# Predictions of a model fitted to DFT for materials that may not exist

[ML-r2SCAN meta-GGA] Y2SnMg3 (I4/mmm): ρλ product along the least favorable axis = 29 ×10⁻¹⁶ Ω m²
[ML-r2SCAN meta-GGA] La3Rh2 (R-3c): ρλ product along the least favorable axis = 32 ×10⁻¹⁶ Ω m²
[ML-r2SCAN meta-GGA] Mg6Ag7 (R-3m): ρλ product along the least favorable axis = 15 ×10⁻¹⁶ Ω m²
[ML-r2SCAN meta-GGA] LaCuAl (Pnma): ρλ product along the least favorable axis = 24 ×10⁻¹⁶ Ω m²
[ML-r2SCAN meta-GGA] Ta2Nb5S6 (R-3m): ρλ product along the least favorable axis = 44 ×10⁻¹⁶ Ω m²
[ML-r2SCAN meta-GGA] YZrSe2As2 (P-3m1): ρλ product along the least favorable axis = 95 ×10⁻¹⁶ Ω m²
[ML-r2SCAN meta-GGA] SiNb2O6 (P42/mnm): ρλ product along the least favorable axis = 140 ×10⁻¹⁶ Ω m²
[ML-r2SCAN meta-GGA] CuTlAl (P4/nmm): ρλ product along the least favorable axis = 16 ×10⁻¹⁶ Ω m²